Machine-learning estimates, not calculations

{"compound": "MgAu(100) (Pm-3m)/Nb5Se4(110) (I4/m) interface", "method": "surrogate r2SCAN+rVV10", "work of separation [J/m²]": 1.38}
{"compound": "Pt(111)/MoB(112)", "method": "surrogate r2SCAN+rVV10", "remark": "this method has passed no lab check, and failed one on pairs that react", "work of separation [J/m²]": 4.34}